# Values estimated by a neural network (not first-principles results)

## tetragonal InGa$_{15}$Te$_{8}$Se$_{32}$ in I-4, (100) slab
ML-r2SCAN results
surface formation energy: 0.25 J m⁻²

## monoclinic UNa$_{2}$Se$_{2}$O$_{10}$ in C2/m
ML-r2SCAN results
remark: without LO-TO splitting
highest optical phonon frequency at Γ: 951 1/cm